Predictions of a model fitted to DFT for known or invented materials:

| crystal | space group | theory | electron band mass [m_e] |
|---|---|---|---|
| Y(SH)$_3$ | P6$_3$/m | ML-DFT-r2SCAN | 0.88 |
| Be$_5$SiC$_2$N$_2$ | Pmmn | ML-DFT-r2SCAN | 0.39 |
| CsVOF$_3$ | Pbam | ML-r²SCAN+U | 15.4 |
| KPuZn$_2$RhF$_{12}$ | R$\bar{3}$ | ML-DFT-r2SCAN | 26.8 |
| (H3O)4HfRuF12 | P-1 | ML-r²SCAN+rVV10 | 39 |
| BaLiSb$_6$As$_3$Se$_{12}$ | P$\bar{1}$ | ML-r²SCAN+rVV10 | 0.51 |
| CdGa$_2$SiTe$_6$ | R3 | ML-r²SCAN+rVV10 | 0.46 |
| MgTiZnPbO$_6$ | P$\bar{1}$ | ML-HSE06 with spin-orbit coupling where it matters | 0.53 |
| TiSnTe$_4$ | Cmc2$_1$ | ML-r²SCAN, over all directions | 0.65 |
| KAlP4O12 | C2/m | ML-DFT-r2SCAN | 0.54 |
| SrCoTeO5 | C2/c | ML-r²SCAN+U | 0.46 |
| KBrF$_4$ | P6$_3$/mcm | ML-DFT-r2SCAN | 2.16 |
| Hg₃RuF₆ | No. 225 | ML-DFT-r2SCAN | 0.61 |
| LiSrP$_3$O$_9$ | P$\bar{1}$ | ML-DFT-r2SCAN | 0.55 |
| KScSnBr6 | P-31c | ML-r²SCAN+rVV10 | 15.1 |
| AgSbMnS$_4$ | Cm | ML-DFT-r2SCAN | 0.57 |
| NbV5(PO4)6 | P1 | ML-r²SCAN+U | 29 |
| YAg$_3$IBrCl$_6$ | C2/m | ML-r²SCAN+rVV10 | 2.08 |
| Lu5Sc5Ti2O12 | C2/m | ML-r²SCAN+U | 1.30 |
| Sr2AmNbO6 | R3 | ML-r²SCAN+rVV10 | 9.6 |
| NH5VSe2O7 | P21/m | ML-r²SCAN+U | 7.6 |
| KPtScCl6 | P-31c | ML-r²SCAN+rVV10 | 17.7 |
| MgGa$_2$VF$_6$ | Fm$\bar{3}$m | ML-r²SCAN+U | 0.52 |
| Mn$_2$PdSeO$_6$ | P1 | ML-r²SCAN+U | 2.09 |
| Al$_2$OCl$_3$ | C2/m | ML-r²SCAN+rVV10 | 1.25 |
| Sc9In3Ga8Te50 | C2/c | ML-r²SCAN+rVV10 | 0.87 |
| AlGe$_2$N$_3$ | Cc | ML-DFT-r2SCAN | 0.46 |
| MgZnSeS | R3m | ML-r²SCAN, without spin-orbit coupling, over all directions | 0.200 |
| SrCaOsO$_6$ | P312 | ML-DFT-r2SCAN | 1.44 |
| ZnCN2 | Cmc21 | ML-r²SCAN+rVV10 | 0.90 |
| Tm(NO3)3 | P21/c | ML-r²SCAN+rVV10 | 3.8 |
| Na4La3BiS8 | R-3m | ML-r²SCAN+rVV10 | 0.74 |